ML-r2SCAN meta-GGA gives VO(AsO4) (#9) an E_coh per atom of 4.96 eV per atom.